Surrogate-model predictions

formula	theory	remark	result
Fd-3m Si(111) on Fm-3m ThO2(111)	estimated r2SCAN+rVV10	-	interface separation energy 1.17 J m⁻²
Li(110) on CeO2(111) (fluorite structure)	estimated r2SCAN+rVV10	this method failed a lab check: a work of adhesion's change between two substrates	work of interfacial separation per unit area 2.08 J m⁻²
interface between Pd(111) and B-ended aluminium diboride-structured NbB$_{2}$(0001)	estimated r2SCAN+rVV10	this method has passed no lab check, and failed one on pairs that react	work of interfacial separation per unit area 4.22 J m⁻²
interface between Sc(0001) and BaO-ended cubic perovskite-structured BaSnO$_{3}$(001)	estimated r2SCAN+rVV10	this method failed a lab check: a work of adhesion's change between two substrates	work of interfacial separation per unit area 1.5 J m⁻²
tetragonal Nb$_{5}$Ge$_{3}$(110) on a β-Ta$_{2}$N(10-10) substrate	estimated r2SCAN+rVV10	-	interface separation energy 4.4 J m⁻²
Fm-3m Pd(111) on P-3m1 MgCl2(0001)	estimated r2SCAN+rVV10	this method failed a lab check: work of separation	interface separation energy 0.41 J m⁻²
P6/mmm BaAg5(0001) on P4/nmm PbClF(001)	estimated r2SCAN+rVV10	this method failed a lab check: work of separation	interface separation energy 0.57 J m⁻²
Im-3m Mo(111) on Pnma Ir2Si(100)	estimated r2SCAN+rVV10	-	interface separation energy 5.76 J m⁻²
P42/mmc PtS(101) on P4/mmm K2PtCl4(201)	estimated r2SCAN+rVV10	-	interface separation energy 0.49 J m⁻²
hexagonal PtSb(10-10) on a hexagonal CuS(0001) substrate	estimated r2SCAN+rVV10	-	interface separation energy 0.93 J m⁻²
I4/mcm Fe2B(001) on Pm-3m K3AuO(110)	estimated r2SCAN+rVV10	this method failed a lab check: work of separation	interface separation energy 0.44 J m⁻²
tetragonal CoPt(001) on a tetragonal Nb$_{4}$N$_{5}$(001) substrate	estimated r2SCAN+rVV10	-	interface separation energy 2.94 J m⁻²
orthorhombic MoGe$_{2}$(001) on an orthorhombic CaBr$_{2}$(100) substrate	estimated r2SCAN+rVV10	this method failed a lab check: work of separation	interface separation energy 0.47 J m⁻²
Amm2 BaTiO3(010) on Pm-3m RbCaF3(110)	estimated r2SCAN+rVV10	-	interface separation energy 1.13 J m⁻²
interface between Sn(100) and CrB-structured TaB(101)	estimated r2SCAN+rVV10	this method has passed no lab check, and failed one on pairs that react	work of interfacial separation per unit area 2.19 J m⁻²
cubic ZrRu(110) on an orthorhombic YGe(010) substrate	estimated r2SCAN+rVV10	-	interface separation energy 2.88 J m⁻²